None of the values below was calculated or measured; each is a machine-learned estimate of what the named method would yield. Some random noise has been added.

In this work, the pairing energy (isolated neutral defects minus neutral pair, positive if bound) for the nearest-neighbour pair of H occupying one Ge site and Na occupying one Si site in SiGe, ordered as zinc blende (the real alloy is random) at the ML-predicted HSE06 level is about 2.8 eV.
We consider Pt(001) deposited over 1.08 ML of H on WO3(001) (monoclinic tungsten trioxide structure) (remark: not checked against measurements), for which the ML-predicted r2SCAN interfacial work of separation is about 0.1 J/m².
The predicted interstitial-to-cluster binding energy for the Ag_i defect attached to a vacant site bordered by four S in substitutional positions in silicon (remark: all defects neutral), using ML-predicted HSE06, is 2.0 eV.
Entry for In(101) on TaN-ended Ta2N(11-21) (ε-Fe2N structure) with an amount of Si equivalent to 0.82 ML where the two meet (remark: not checked against measurements): ML-predicted r2SCAN relaxed work of adhesion = 1.0 J/m2.
Evaluating the dopant segregation energy (positive if the dopant prefers the semiconductor interior to every interface site) for a single Fe interstitial located at the Si(110)/PtTe2 boundary (remark: an idealized interface) with ML-predicted r2SCAN gives -1.9 eV.
Entry for the Mo monovacancy immediately neighbouring substitutional Sr on the Mo site in monolayer MoS2 (remark: all defects neutral): ML-predicted HSE06 pair binding energy = 1.28 eV.
For a system consisting of the nearest-neighbour pair of one Co atom in an interstitial position and one vanadium atom in an interstitial position in zinc-blende BAs, the ML-predicted HSE06 pair dissociation energy (energy needed to split the neutral pair into isolated neutral defects) is 1.0 eV.
Note that the ML-predicted r2SCAN segregation energy (dopant energy at the best interface site minus that inside the semiconductor) for C on the Ge sublattice at the interface between W and Ge(110) (remark: an idealized interface) is -0.8 eV.
Within the ML-predicted r2SCAN approximation, the dopant segregation energy (best interface site relative to the semiconductor interior, negative if the interface is preferred) for a single S atom replacing Ge at the junction of V5Si3 and Ge(001) (remark: an idealized interface) takes the value -3.5 eV.
